Estimated by a model fitted to DFT

Lu occupying one Hf site and a single K interstitial side by side in monoclinic HfO2 was studied in ML-HSE06 (remark: shallow levels aren't counted), where its charge transition level (+1/0) below the conduction band minimum equals 5.38 eV.
Within estimated HSE06, a complex of hafnium substituting for gallium and substitutional lanthanum on the gallium sublattice in β-Ga2O3 is found to have a neutral-state association energy of 0.1 eV.
The Mo_Si substitutional defect and C at an interstitial site on neighbouring sites in 4H-SiC was studied in ML-predicted HSE06 (remark: shallow levels aren't counted), where its +1/0 thermodynamic level below the CBM equals 1.9 eV.